Surrogate-model predictions

ferroelectric orthorhombic HfO2, V_Hf-V_Hf pair | estimated HSE06 | equilibrium binding energy at the host's own trapped hole's level 1.51 eV
4H-SiC, substitutional oxygen on the carbon sublattice next to antimony in place of one silicon atom | ML-estimated HSE06 | binding energy (Fermi level at mid-gap) 0.42 eV
θ-Al2O3, Zr_Al substitution beside lutetium at an aluminum site | ML-estimated HSE06 | binding energy (attraction positive) for Lu_Al(0) + Zr_Al(+1) → Lu_Al–Zr_Al(+1) 0.09 eV
silicon, O on Si's site next to P on Si's site | ML-predicted HSE06 | binding energy for all-neutral constituents 1.68 eV
wurtzite GaN, Y substituting for Ga paired with the Sn_Ga substitutional defect at nearest-neighbour distance | ML-estimated HSE06 | binding energy (attraction positive) for Sn_Ga(+1) + Y_Ga(0) → Sn_Ga–Y_Ga(+1) -0.03 eV
α-quartz SiO2, complex of nitrogen substituting for oxygen and an oxygen atom occupying a silicon site | ML-estimated HSE06 | binding energy (positive if they attract) (Fermi level at the conduction band's bottom) -0.46 eV
β-Ga2O3, nearest-neighbour pair of interstitial Li and substitutional Mo on the Ga site | surrogate HSE06 | binding energy of the +4 complex -1.01 eV
rutile TiO2 (P42/mnm), first-neighbour pair formed by As at a site normally held by Ti and the Ti monovacancy | ML-estimated HSE06 | binding energy of the +1 complex 0.26 eV
monoclinic ZrO2, nearest-neighbor pair of Sr at a Zr site and Na on the Zr site | ML-predicted HSE06 | binding energy for Na_Zr(-3) + Sr_Zr(-2) → Na_Zr–Sr_Zr(-5) -0.88 eV
cubic Y2O3 (Ia-3), nearest-neighbor pair of a La_Y substitution and a F_O substitution | surrogate HSE06 | binding energy of the complex formed via F_O(0) + La_Y(0) → F_O–La_Y(0) 0.13 eV
B1 MgO, Sc on the Mg site beside Ge in place of one Mg atom | ML-estimated HSE06 | binding energy, neutral complex from neutral partners 0.86 eV
zinc-blende SiGe, O atom at an interstitial site beside a Be atom occupying a Si site, an ordered alloy | estimated HSE06 | binding energy with pair and constituents neutral 0.35 eV
cubic diamond (C), N atom at an interstitial site beside N on the C site | ML-HSE06 | binding energy when E_F lies at the conduction band's bottom 1.94 eV
w-AlN, Ca on the Al site next to a W atom occupying an Al site | ML-HSE06 | binding energy with pair and constituents neutral 3.59 eV